formula  space group  system  theory  remark  result
molybdenum silicide Mo5Si2  C2/c, no. 15  -  ML-r²SCAN  -  ΔHf -0.24 eV/atom
melt-quenched amorphous silicon zirconium oxide (Zr/(Si+Zr) = 0.15)  -  -  ML-r2SCAN with HSE06's shift  a learned potential made the glass; this method failed a lab check  predicted Tauc-plot optical bandgap 6.13 eV
BaAlF5  C2/c  -  ML-r²SCAN  -  hole eff. mass 10.3 m0
Ba3Cs4Nb4O18Sr3  P-1, no. 2  (010) surface plane  ML-r²SCAN  -  IP 3.88 eV
Tm4Pd3Ge  Pmm2  -  ML-r²SCAN  4f levels left out  predicted band-gap energy 0.00 eV
C8H8B2F4  P21/c, no. 14  -  ML-HSE  -  ΔHf -0.73 eV/atom
Nb(110) on Si2N2O(010) (sinoite structure)  -  -  ML-r2SCAN+rVV10 with HSE06 band edges  -  n-type barrier height 3.69 eV
rubidium nickel chromium oxide RbNiCr2O8  P1, no. 1  -  ML-PBE0  -  ε∞ 3.61
melt-quenched amorphous indium yttrium oxide (Y/(In+Y) = 0.24)  -  -  ML-r2SCAN+rVV10  a learned potential made the glass  ρ 6.46 g cm⁻³
WSe2 monolayer with an amorphous Mg0.9N0.1O1.15 overlayer  -  -  ML-r2SCAN with hybrid band edges  a learned potential made the glass; this method failed a lab check  conduction-band offset ΔEc (Mg0.9N0.1O1.15 minus WSe2) 2.27 eV
VNi2Ga/GaN(000-1) interface  -  -  ML-r²SCAN  -  interfacial energy 1.56 J m-2
MgRh intermetallic  R-3, no. 148  -  ML-r2SCAN, quasi-harmonic to first order  -  mean linear thermal expansion coefficient at room temperature from r2SCAN 10.9 10⁻⁶/K
I4/mmm Ba3In2O6(001) on R-3c TeO3(01-12)  -  -  ML-r2SCAN+rVV10 with HSE06 band edges  -  valence band offset of Ba3In2O6 with respect to TeO3 2.32 eV
lead manganese indium bromide PbMnInBr5  C2/c, no. 15  -  ML-r2SCAN+U+rVV10  -  ΔHf -0.97 eV/atom
FSeSr  C2/m, no. 12  -  ML-HSE  -  predicted band-gap energy 2.75 eV
RhBaP  P-62m  -  ML-r²SCAN  -  ΔHf -0.96 eV/atom
melt-quenched amorphous Si–As–Te (26 at.% Si, 12 at.% As and 62 at.% Te)  -  -  ML-r2SCAN+D3  a learned potential made the glass  energy of formation 0.04 eV/atom
melt-quenched amorphous Ge–Sb–Se–S (11 at.% Ge, 17 at.% Sb, 59 at.% Se and 13 at.% S)  -  -  ML-r2SCAN+D3  a learned potential made the glass  predicted energy gap excluding band tails 1.53 eV
Zr3Ga2/GaSb(110) interface  -  -  ML-r²SCAN  -  interfacial energy 0.37 J m-2
melt-quenched amorphous Si–Te–Se (17 at.% Si, 70 at.% Te and 13 at.% Se)  -  -  ML-HSE  a learned potential made the glass  predicted energy gap excluding band tails 1.52 eV
scandium silver germanide Sc2AgGe2  P4/mbm, no. 127  (100) surface plane  ML-GGA-PBEsol  -  work function 3.94 eV
N4Si3  P31c, no. 159  C(N)  ML-r2SCAN with HSE06 band edges  further charges may be stable  acceptor ionization energy (0/-) 2.63 eV
amorphous Si79La15Ta6 oxide  -  -  an ML model of a learned potential  -  ρ 3.10 g cm⁻³
ScVO4(101) (I41/amd)/ZrO2(101) (P42/nmc) interface  -  -  ML-r2SCAN+rVV10 with HSE06 band edges  -  valence band offset of ScVO4 with respect to ZrO2 0.01 eV
CaCu5-type Co5Y  -  (0001) surface plane  an ML model of the study of adsorption in HSE06 (starting from r2SCAN's structures)  -  HSE06 adsorption energy of CO -2.16 eV
potassium platinum tin sulfide K6PtSn2S8  P-1, no. 2  -  ML-HSE  -  predicted band-gap energy 3.04 eV
monolayer SnS2 on CoSi2(111)  -  -  ML-r2SCAN+rVV10 with HSE06 band edges  this method failed a lab check  n-type barrier height 0.15 eV
SrSnO3(010) (Pnma) with a MnPd(001) (P4/mmm) overlayer  -  -  ML-r2SCAN+rVV10 with HSE06 band edges  this method failed a lab check  n-type barrier height 0.21 eV
NiPt9Ti2  P4/mmm  -  ML-r²SCAN  -  predicted band-gap energy 0.00 eV
melt-quenched amorphous Ni–Sb–Te (63 at.% Ni, 24 at.% Sb and 13 at.% Te)  -  -  ML-r2SCAN+D3  a learned potential made the glass  predicted energy gap excluding band tails 2.12 eV
Ag12Cd4Ge16Li12Mg  I-43m, no. 217  -  ML-GGA-PBEsol  -  ΔHf -0.15 eV/atom
CsPb2Cl5  Pmn21  (100) surface  ML-r2SCAN+rVV10  -  IP 6.68 eV